Estimates for ideal, clean interfaces

| compound | functional | remark | separation work [J m-2] |
|---|---|---|---|
| R-3m Bi(01-12) on Fm-3m LaN(100) | estimated r2SCAN+rVV10 | this method failed a lab check: work of separation | 0.87 |